Estimated by a model fitted to DFT

Formula & Theory & Remark & Work of separation [J m⁻²] \\
\hline
ScAs(100)/GeS(001) interface & ML-estimated r2SCAN+rVV10 & this method failed a lab check: work of separation & 0.5 \\
V2GaC(10-10)/Ta2C(01-11) interface & ML-estimated r2SCAN+rVV10 & - & 2.6 \\
SrTl(111)/SmRh(110) interface & ML-estimated r2SCAN+rVV10 & - & 1.7 \\
C2/m Ni3Sn4(100) on P63/mmc Ta4AlC3(0001) & ML-estimated r2SCAN+rVV10 & - & 3.6 \\
Fm-3m TbAs(100) on P63/mmc Re(10-10) & ML-estimated r2SCAN+rVV10 & - & 2.7 \\
P-31c Ti6O(10-10) on I4/mcm Mo5Ge3(100) & ML-estimated r2SCAN+rVV10 & - & 4.6 \\
cubic CuI(100)/BeO(10-10) interface & ML-estimated r2SCAN+rVV10 & - & 0.4 \\
DyH2(111)/TbMg(111) interface & ML-estimated r2SCAN+rVV10 & - & 1.4 \\
V3Si(100)/AgInTe2(001) interface & ML-estimated r2SCAN+rVV10 & this method failed a lab check: work of separation & 2.4 \\
Al(100)/ThP(100) interface & ML-estimated r2SCAN+rVV10 & - & 1.4 \\
TiO(201)/VN(100) interface & ML-estimated r2SCAN+rVV10 & - & 2.6 \\
Hf2S(0001)/CsAgO(110) interface & ML-estimated r2SCAN+rVV10 & this method failed a lab check: work of separation & 2.3 \\
Fm-3m ErSb(100) on I4/mcm Nb5Si3(100) & ML-estimated r2SCAN+rVV10 & - & 2.2 \\
Ta4AlC3(0001)/Rb2Te(111) interface & ML-estimated r2SCAN+rVV10 & this method failed a lab check: work of separation & 1 \\
SnO(001)/Zn2SnO4(001) [spinel (100)] interface & ML-estimated r2SCAN+rVV10 & - & 0.6 \\
hexagonal Co(10-10)/Nb2C(100) interface & ML-estimated r2SCAN+rVV10 & - & 3.5 \\
HfSi(001)/ZrRu(100) interface & ML-estimated r2SCAN+rVV10 & - & 4.6 \\
Mg(0001)/YPt2(111) interface & ML-estimated r2SCAN+rVV10 & - & 3 \\
P6/mmm YB2(10-10) on I41/amd YSi2(001) & ML-estimated r2SCAN+rVV10 & - & 3.5 \\
BaZnF4(010)/ZnSnAs2(110) interface & ML-estimated r2SCAN+rVV10 & - & 0.6 \\
P4/mbm Mo3B2(201) on Pna21 BiInO3(010) & ML-estimated r2SCAN+rVV10 & this method failed a lab check: work of separation & 2.5 \\
PrH2(110)/Co2AlSi2(01-11) interface & ML-estimated r2SCAN+rVV10 & - & 2.1 \\
Pnnm Pd2B(110) on Pnnm Ti2Se(110) & ML-estimated r2SCAN+rVV10 & - & 3.1 \\
P-62m Pd2Si(11-21) on Im-3m V(110) & ML-estimated r2SCAN+rVV10 & - & 4.3 \\
CaO(100)/CoAsS(010) interface & ML-estimated r2SCAN+rVV10 & - & 0.5 \\
TiSi2(001) [Fddd]/Te2O5(100) interface & ML-estimated r2SCAN+rVV10 & this method failed a lab check: work of separation & 3 \\
I4/mcm Mo5Si3(110) on Fm-3m Rb2SnCl6(100) & ML-estimated r2SCAN+rVV10 & this method failed a lab check: work of separation & 0.6 \\
P-3m1 Ta2C(0001) on P42/mnm IrO2(100) & ML-estimated r2SCAN+rVV10 & - & 5.6 \\
Ta2Te3(20-1)/Pb3O4(100) interface & ML-estimated r2SCAN+rVV10 & this method failed a lab check: work of separation & 0.4 \\
SrPd5(11-21)/TmTl(111) interface & ML-estimated r2SCAN+rVV10 & - & 3.2 \\
RuO2(101)/TiNiSn(110) interface & ML-estimated r2SCAN+rVV10 & this method failed a lab check: work of separation & 3.3 \\
CuAu3(111)/RbBr(110) interface & ML-estimated r2SCAN+rVV10 & this method failed a lab check: work of separation & 0.5 \\